Estimates from a network trained on simulations for possibly hypothetical materials (not first-principles results).

| Crystal | Theory | Remark | Energy of formation from the elements [eV/atom] |
|---|---|---|---|
| a-ZrO2-La2O3-SiO2-ZnO (25.1 mol% SiO2, 18.3 mol% ZnO and 14.3 mol% La2O3, balance ZrO2) | ML-r2SCAN+rVV10 | a learned potential made the glass | -3.31 |
| amorphous Ge45Bi31Zr24 oxide | ML-r2SCAN+rVV10 | a learned potential made the glass | -2.11 |
| a-B2O3-Al2O3-GeO2-SiO2 (27.7 mol% GeO2, 26.3 mol% SiO2 and 15.3 mol% Al2O3, balance B2O3) | ML-r2SCAN+rVV10 | a learned potential made the glass | -2.55 |
| a-Hf0.53Te0.47O2 | ML-r2SCAN+rVV10 | a learned potential made the glass | -2.48 |
| amorphous Zn54W41Cu5 oxide | ML-r2SCAN+rVV10 | a learned potential made the glass | -1.98 |
| a-Hf0.64Zr0.18Ti0.18O2 | ML-r2SCAN+rVV10 | a learned potential made the glass | -3.65 |
| a-AlOxNy (N/(N+O) = 0.16) | ML-r2SCAN+rVV10 | a learned potential made the glass | -2.89 |
| a-La0.64B0.36O1.5 | ML-r2SCAN+rVV10 | a learned potential made the glass | -3.43 |
| a-In2O3-HfO2-Al2O3-GeO2 (34.1 mol% HfO2, 14 mol% Al2O3 and 10.9 mol% GeO2, balance In2O3) | ML-r2SCAN+rVV10 | a learned potential made the glass | -2.49 |
| amorphous Ta2O5/Al2O3-doped HfO2 (15.7 mol% Ta2O5 and 4.8 mol% Al2O3) | ML-r2SCAN+rVV10 | a learned potential made the glass | -3.50 |
| amorphous S33As7La60 | ML-r2SCAN+rVV10 | a learned potential made the glass | -1.51 |
| amorphous In67Ni17Mn16 oxide | ML-r2SCAN+rVV10 | a learned potential made the glass | -1.86 |